Machine-learning estimates, not calculations

{"compound": "ordered Hf0.5Zr0.5O2", "space_group": "Pc", "system": "defect pair of a germanium atom occupying a hafnium lattice site and a scandium atom occupying a hafnium lattice site (Ge_Hf–Sc_Hf), ordered alloy", "method": "ML-HSE06", "E_bind for Fermi level in the middle of the gap (energy released on pairing) [eV]": 0.11}
{"compound": "diamond-cubic Ge", "space_group": "Fd-3m", "system": "N on Ge's site next to interstitial F", "method": "surrogate HSE06", "E_bind for N_Ge′ + F_i′ ⇌ (N_Ge-F_i)′′ (energy released on pairing) [eV]": 0.31}
{"compound": "wurtzite GaN", "space_group": "P63mc", "system": "O on N's site next to interstitial Ga", "method": "surrogate HSE06", "E_bind for Fermi level at the conduction band minimum (energy released on pairing) [eV]": 0.82}
{"compound": "wurtzite AlN", "space_group": "P63mc", "system": "I on N's site next to Ti on Al's site", "method": "ML-estimated HSE06", "E_bind for I_N^{×} + Ti_Al′ ⇌ (I_N-Ti_Al)′ (energy released on pairing) [eV]": 1.21}
{"compound": "4H-SiC", "system": "defect pair of a lithium atom occupying a carbon lattice site and a titanium atom occupying a silicon lattice site (Li_C–Ti_Si)", "method": "ML-estimated HSE06", "E_bind for neutral defects (energy released on pairing) [eV]": 1.2}
{"compound": "baddeleyite (ZrO2)", "system": "defect pair of a molybdenum atom occupying a zirconium lattice site and a tantalum atom occupying a zirconium lattice site (Mo_Zr–Ta_Zr)", "method": "ML-predicted HSE06", "E_bind for Mo_Zr^{•} + Ta_Zr^{•} ⇌ (Mo_Zr-Ta_Zr)^{••} (energy released on pairing) [eV]": -0.11}
{"compound": "monoclinic Ga2O3", "system": "defect pair of a lutetium atom occupying a gallium lattice site and a sulfur atom occupying an oxygen lattice site (Lu_Ga–S_O)", "method": "estimated HSE06", "E_bind for Lu_Ga^{×} + S_O^{×} ⇌ (Lu_Ga-S_O)^{×} (energy released on pairing) [eV]": -0.38}